Estimated by a model fitted to DFT

CuZn(110) bonded to TiSi2(010) (C49 type); ML-estimated r2SCAN+rVV10 (remark: this method has passed no lab check, and failed one on pairs that react); work of separation 3.25 J/m2
Pbam Y4C5(100) on Pm-3m CoGa(110); ML-estimated r2SCAN+rVV10; work of separation 1.69 J/m2
Fm-3m Pt(111) on P63mc CdS(0001)A; ML-estimated r2SCAN+rVV10 (remark: this method failed a lab check: work of separation); work of separation 1.81 J/m2
film of Ba2SnO4(001) on PbClF(001); ML-estimated r2SCAN+rVV10; work of separation 0.4 J/m2
film of AuSn(10-11) on TeO2(101); ML-estimated r2SCAN+rVV10 (remark: this method failed a lab check: work of separation); work of separation 0.63 J/m2
film of NbAu2(11-20) on ZrB12(100); ML-estimated r2SCAN+rVV10; work of separation 3.61 J/m2
Y(0001) on TaN-ended TaN(10−11) (tungsten carbide structure); ML-estimated r2SCAN+rVV10 (remark: this method has passed no lab check, and failed one on pairs that react); work of separation 3.62 J/m2
Pnma ThS2(011) on P42/mnm MnF2(100); ML-estimated r2SCAN+rVV10; work of separation 0.95 J/m2